Approximate values from a learned model for possibly hypothetical materials (not calculations)

With ML-HSE, we obtain for BiGeS2Cl [C2/m] a predicted E$_{g}$ of 1.4 eV.
With ML-r²SCAN, we obtain for BiGeZr(100) surface [C2/c, no. 15] a surface energy of 0.7 J m-2.